Estimates from a network trained on simulations for known or invented materials (not calculations)

ML-r²SCAN shifted to the HSE06 gap predicts that Li2Si2O5 (space group Aem2) has an Abbe's number of 81.
ML-r²SCAN with independent particles and HSE06's gap gives Y2O2(SeO3) (space group Aem2) an Abbe's number of 42.
ML-r²SCAN+rVV10 shifted to the HSE06 gap gives Cs16KRb7Gd8Br48 (space group C2/m) an Abbe's number of 40.
ML-r²SCAN shifted to the HSE06 gap with spin–orbit coupling gives Rb3BiF6 (space group C2/m) an Abbe's number of 40.
ML-r²SCAN+rVV10 shifted to the HSE06 gap gives monoclinic Ge16H12Se2 (space group No. 4) an Abbe's number of 5.9.
ML-r²SCAN+rVV10 shifted to the HSE06 gap predicts that orthorhombic CsF3Na2 (space group No. 71) has an Abbe's number of 85.
ML-r²SCAN shifted to the HSE06 gap predicts that tetragonal Br6HoNaRb2 (space group No. 87) has an Abbe's number of 33.
ML-r²SCAN+U+rVV10 shifted to the HSE06 gap gives tetragonal Ca3Cl18CsFr2Y3 (space group No. 99) an Abbe's number of 43.
ML-r²SCAN shifted to the HSE06 gap gives triclinic O9Pr3Re2 (space group No. 2) an Abbe's number of 11.
ML-r²SCAN shifted to the HSE06 gap predicts that orthorhombic Ba2O2SSeZn2 (space group No. 63) has an Abbe's number of 19.
ML-r²SCAN shifted to the HSE06 gap with spin–orbit coupling predicts that monoclinic Bi3HfO9Sb (space group No. 4) has an Abbe's number of 22.
ML-r²SCAN+rVV10 shifted to the HSE06 gap predicts that triclinic C13H7Cl3O2 (space group No. 2) has an Abbe's number of 16.
ML-r²SCAN shifted to the HSE06 gap gives EuZnSnGeF13 (space group Aea2) an Abbe's number of 71.
ML-r²SCAN+U shifted to the HSE06 gap predicts that monoclinic CoMg3O4 (space group No. 12) has an Abbe's number of 49.
ML-r²SCAN+rVV10 shifted to the HSE06 gap gives Re2B4O13 (space group P-1) an Abbe's number of 24.
ML-r²SCAN shifted to the HSE06 gap predicts that monoclinic Na4O12Si4SrZn (space group No. 5) has an Abbe's number of 66.
ML-r²SCAN shifted to the HSE06 gap predicts that rhombohedral Ag3S8SnY3 (space group No. 166) has an Abbe's number of 12.
ML-r²SCAN shifted to the HSE06 gap predicts that trigonal HfO6SbY (space group No. 163) has an Abbe's number of 46.
ML-r²SCAN+rVV10 shifted to the HSE06 gap predicts that tetragonal C13H13PO6 (space group No. 139) has an Abbe's number of 22.
ML-r²SCAN shifted to the HSE06 gap gives monoclinic Ca2O5W (space group No. 15) an Abbe's number of 24.
ML-r²SCAN shifted to the HSE06 gap predicts that monoclinic F8MgY2 (space group No. 12) has an Abbe's number of 103.
ML-r²SCAN shifted to the HSE06 gap gives cubic BaLaMgNbO6 (space group No. 216) an Abbe's number of 30.
ML-r²SCAN+U shifted to the HSE06 gap gives monoclinic MnO7Sc2Ti (space group No. 10) an Abbe's number of 16.
ML-r²SCAN+rVV10 shifted to the HSE06 gap gives tetragonal Ba5O21Y8Zn4 (space group No. 87) an Abbe's number of 41.